Estimates from a network trained on simulations for possibly hypothetical materials

ML-r2SCAN+rVV10 run on trigonal CrSb3Te5 (space group No. 156) finished: magnetic energy difference ΔE = E_other − E_FM (lowest-energy other order) = -3 meV per magnetic atom
ML-r²SCAN run on orthorhombic Ba7In2Cu2Pt11 (space group No. 63) finished: minimum unscreened plasma frequency = 1.48 eV